Predictions of a model fitted to DFT for known or invented materials (not first-principles results)

We ran ML-HSE06 on Cs3Ca2F3Cl4 in Immm and found that its estimated smallest valence-to-conduction band separation at the same k-point is 7.08 eV.

We ran ML-r2SCAN on Zn(ClO4)2 in Cmmm, orthorhombic and found that its band center of the strongest IR absorption is 1052 cm^-1.

We ran ML-r2SCAN on SrMg2As12 in P21/m, monoclinic and found that its polaron binding energy E_pol (electron) is 10 meV.

We ran ML-r2SCAN+U on Ba6ScSb(BO3)6 in R-3, rhombohedral (at 300 K) and found that its lattice thermal diffusivity (D_lat) is 0.67 mm²/s.

When C7H4Cl4IGaO in P21/m is calculated with ML-r2SCAN + spin-orbit coupling, the linear spin-splitting coefficient of the conduction band is 0.0000 eV Å.

We ran ML-r2SCAN+U shifted to the HSE06 gap on Ba2Sr4OF11 in P63/mmc and found that its optical anisotropy Δn in the long-wavelength limit is 0.0174.

We ran ML-HSE06 + spin-orbit coupling on the In0.125Ga0.875As–Hg0.5625Zn0.4375S heterointerface, strained to GaAs (001) and found that its estimated Eg(Hg0.5625Zn0.4375S) is 1.40 eV.

We ran ML-r2SCAN with HSE06's shift on amorphous Sr52As23Si13B12 oxide (remark: a learned potential made the glass; this method failed a lab check) and found that its optical constant n at 633 nm is 1.718.

When Pt5SnBi in I4/mmm, tetragonal is calculated with ML-r2SCAN, the bulk modulus B is 174 GPa.

When RbTcO4 in I41/a is calculated with ML-r2SCAN, the cell volume per atom is 18.8 Å3/atom.

We ran ML-r2SCAN shifted to the HSE06 gap on In2SiF6 in P63mc and found that its real refractive index (589 nm) is 1.80.

When Y4SiPS2 in P2/m, monoclinic is calculated with ML-r2SCAN+rVV10, the bulk modulus B is 86 GPa.

When Pt5Ag2Zn in I4/mmm, tetragonal is calculated with ML-r2SCAN, the electronic density of states at the Fermi level N(EF) is 0.70 per eV per atom.

We ran ML-r2SCAN+rVV10 on CuAlGeS4 in I-4 and found that its effective hole mass parallel to the ab plane is 1.80 m₀.

When a film of A15 W(100) on tetragonal K2MgH4(001) is calculated with ML-r2SCAN+rVV10 with HSE06 band edges (remark: this method failed a lab check), the p-type SBH is 3.45 eV.

When SbMnFe4O8 in I4/mmm, tetragonal is calculated with ML-r2SCAN+U, the ε2^inter(2 eV) is 1.68.

When Fm-3m LiI(111) on Fm-3m CaF2(111) is calculated with ML-r2SCAN+rVV10, the interface dipole is 0.57 eV.

When a monoclinic Ba3As14(010)/cubic SrTiO3(110) stack is calculated with ML-r2SCAN+rVV10, the interface dipole is 0.46 eV.

When TiSn in P4/nmm, tetragonal is calculated with ML-r2SCAN, the lattice vibrational free energy at 298 K is -26 meV per atom.

When Sr3Zr4Sn(AsO4)8 in Cm, monoclinic is calculated with ML-r2SCANh, the density is 4.24 g/cm3.

We ran ML-r2SCAN shifted to the HSE06 gap on CuMgPdO4 in Imma, orthorhombic and found that its real refractive index (589 nm) is 2.58.

We ran ML-r2SCAN + spin-orbit coupling on Sn4As4Se5S5 in P1 and found that its spin splitting of the conduction band is 18.9 meV.

We ran ML-r2SCAN+U on Tl6MnO4 in P63mc and found that its mean phonon frequency is 155 cm^-1.

When RaLu2O4 in Pnma, orthorhombic (at 300 K) is calculated with ML-r2SCAN, the lattice thermal conductivity at a crystallite size of 100 nm is 3.96 W m-1 K-1.